# Approximate values from a learned model for known or invented materials (not simulated directly)

| Compound | Theory | Remark | Average bond distance [Å] |
|---|---|---|---|
| amorphous Ni46Fe29Mo14Si11 | ML-r²SCAN | a learned potential made the glass | 2.564 |